According to ML-HSE, ZnHfF6 (Fm-3m) has an electronic permittivity of 1.99. At the ML-r²SCAN level, a-ZrO2 covered by Sn3Ti (remark: a learned potential made the glass; this method failed a lab check) shows an effective work function of 4.01 eV. At the ML-r2SCAN+rVV10 level, a-Ge0.1Sb0.45Se0.28S0.17 (remark: a learned potential made the glass) shows a formation energy of -0.10 eV/atom. According to ML-r2SCAN+rVV10, KHgO2Br (#152) has a bulk modulus of 26.3 GPa. According to ML-r2SCAN+rVV10, GeO2 (100) (rutile structure) covered by Os (0001) (remark: this method failed a lab check) has a work of separation of 1.43 J/m². At the ML-r²SCAN level, Sr4MgSe5 (Immm) shows an electronic permittivity of 4.98. At the ML-r²SCAN level, La6TiAl8Si2Ir (#99) shows a formation energy of -0.60 eV/atom. At the ML-HSE level, a missing copper atom in Cu4ZrTe4 (#121) (remark: further charges may be stable) shows a transition level above valence band (0/-1) of 0.04 eV.